Machine-learning estimates, not calculations

beta-silicon nitride, V_{N}-As_{Si} | estimated DFT-HSE06 | binding energy E_b (isolated defects minus complex) for p-type limit, E_F = E_v: -0.52 eV
alpha-Al2O3 (space group R-3c), Ca on Al's site next to interstitial Na | ML-DFT-HSE06 | binding energy E_b (isolated defects minus complex) for Ca_{Al}¹⁻ + Na_{i}¹⁻ -> (Ca_{Al}–Na_{i})²⁻: 0.21 eV
monoclinic HfO2 (space group P21/c), Ag on Hf's site next to Fe on Hf's site | ML-predicted DFT-HSE06 | binding energy E_b (isolated defects minus complex) for Ag_{Hf}¹⁻ + Fe_{Hf}⁰ -> (Ag_{Hf}–Fe_{Hf})¹⁻: 0.58 eV
2H-MoS2 (space group P63/mmc), Be on Mo's site next to interstitial C | ML-estimated DFT-HSE06 | binding energy E_b (isolated defects minus complex) for Be_{Mo}²⁻ + C_{i}¹⁺ -> (Be_{Mo}–C_{i})¹⁻: 3.42 eV
zincblende silicon carbide, O_{i}-Br_{Si} | ML-predicted DFT-HSE06 | binding energy E_b (isolated defects minus complex) for neutral pair from neutral constituents: 0.72 eV
diamond cubic silicon (space group Fd-3m), C_{Si}-Ag_{Si} | estimated DFT-HSE06 | binding energy E_b (isolated defects minus complex) for Ag_{Si}¹⁻ + C_{Si}⁰ -> (Ag_{Si}–C_{Si})¹⁻: 0.91 eV
disilicon dinitride oxide (space group Cmc2_1), V_{N}-Zr_{Si} | estimated DFT-HSE06 | binding energy E_b (isolated defects minus complex) for neutral pair from neutral constituents: 1.42 eV
wurtzite gallium nitride, H_{i}-Fe_{i} | surrogate DFT-HSE06 | binding energy E_b (isolated defects minus complex) for n-type limit, E_F = E_c: 0.89 eV
rutile germanium dioxide (space group P4_2/mnm), H_{i}-Li_{Ge} | surrogate DFT-HSE06 | binding energy E_b (isolated defects minus complex) for Li_{Ge}⁰ + H_{i}¹⁺ -> (Li_{Ge}–H_{i})¹⁺: 1.14 eV
monoclinic zirconia, O_{i}-Na_{i} | estimated DFT-HSE06 | binding energy E_b (isolated defects minus complex) for E_F = E_v + E_g/2: 0.83 eV
zinc-blende ZnS (space group F-43m), C on Zn's site next to Li on Zn's site | ML-estimated DFT-HSE06 | binding energy E_b (isolated defects minus complex) for C_{Zn}²⁻ + Li_{Zn}¹⁻ -> (C_{Zn}–Li_{Zn})³⁻: -0.57 eV
2H-tungsten diselenide (space group P6_3/mmc), Mn_{i}-Sn_{W} | estimated DFT-HSE06 | binding energy E_b (isolated defects minus complex) for Sn_{W}²⁻ + Mn_{i}²⁺ -> (Sn_{W}–Mn_{i})⁰: 1.78 eV
cubic Y2O3 (space group Ia-3), F on O's site next to Ga on Y's site | surrogate DFT-HSE06 | binding energy E_b (isolated defects minus complex) for F_{O}¹⁺ + Ga_{Y}²⁻ -> (F_{O}–Ga_{Y})¹⁻: 1.18 eV
diamond-cubic germanium (space group Fd-3m), La_{Ge}-Ga_{Ge} | ML-predicted DFT-HSE06 | binding energy E_b (isolated defects minus complex) for Ga_{Ge}¹⁻ + La_{Ge}⁰ -> (Ga_{Ge}–La_{Ge})¹⁻: 0.3 eV
zincblende zinc telluride, H_{i}-Mo_{Zn} | ML-estimated DFT-HSE06 | binding energy E_b (isolated defects minus complex) for Mo_{Zn}⁰ + H_{i}¹⁻ -> (Mo_{Zn}–H_{i})¹⁻: 0.38 eV
bixbyite indium oxide, Ca_{In}-Ca_{In} | estimated DFT-HSE06 | binding energy E_b (isolated defects minus complex) for Ca_{In}¹⁻ + Ca_{In}¹⁻ -> (Ca_{In}–Ca_{In})²⁻: -0.46 eV